Surrogate-model predictions for materials that may not exist.

rhombohedral SrMo$_{2}$O$_{5}$ [No. 160], paired Mo-on-Sr and Sr-on-Mo antisites, charge: 0
functional: ML-DFT (r2SCAN)
total energy change on exchanging the positions of two nearby atoms: 4.60 eV

orthorhombic Na$_{2}$BeTe$_{2}$ [No. 72], paired Te-on-Na and Na-on-Te antisites, charge: 0
functional: ML-r²SCAN+rVV10
total energy change on exchanging the positions of two nearby atoms: 4.11 eV

orthorhombic W$_{3}$Ga$_{8}$ [No. 59], paired Ga-on-W and W-on-Ga antisites, charge: 0
functional: ML-DFT (r2SCAN)
total energy change on exchanging the positions of two nearby atoms: 2.48 eV

triclinic Cd$_{4}$ZnBe$_{3}$S$_{8}$ [No. 1], paired Zn-on-Be and Be-on-Zn antisites, charge: 0
functional: ML-DFT (r2SCAN)
total energy change on exchanging the positions of two nearby atoms: -0.09 eV

cubic Nd$_{2}$TaAl$_{2}$Fe$_{16}$Sn [No. 216], paired Ta-on-Sn and Sn-on-Ta antisites, charge: 0
functional: ML-DFT (r2SCAN)
total energy change on exchanging the positions of two nearby atoms: 0.19 eV

Cu2P3O9 [C2/m], Cu and P on each other's sites, charge: 0
functional: ML-r²SCAN+U
total energy change on exchanging the positions of two nearby atoms: 3.34 eV

tetragonal LaTa$_{2}$Te$_{4}$ [No. 139], paired Ta-on-La and La-on-Ta antisites, charge: 0
functional: ML-DFT (r2SCAN)
total energy change on exchanging the positions of two nearby atoms: 3.49 eV

CrCu4 [I4/m], Cu and Cr on each other's sites, charge: 0
functional: ML-DFT (r2SCAN)
total energy change on exchanging the positions of two nearby atoms: 0.08 eV

Ag3PS4 [Pmn21], P and S on each other's sites, charge: 0
functional: ML-DFT (r2SCAN)
total energy change on exchanging the positions of two nearby atoms: 3.75 eV

cubic Mn$_{6}$CoO$_{8}$ [No. 225], paired Mn-on-Co and Co-on-Mn antisites, charge: 0
functional: ML-r²SCAN+U
total energy change on exchanging the positions of two nearby atoms: 0.76 eV

monoclinic LaMoO$_{4}$F [No. 14], paired La-on-Mo and Mo-on-La antisites, charge: 0
functional: ML-DFT (r2SCAN)
total energy change on exchanging the positions of two nearby atoms: 5.54 eV

orthorhombic Ba$_{2}$CuSi$_{2}$O$_{7}$ [No. 64], paired Cu-on-Si and Si-on-Cu antisites, charge: 0
functional: ML-r²SCAN+U
total energy change on exchanging the positions of two nearby atoms: 2.81 eV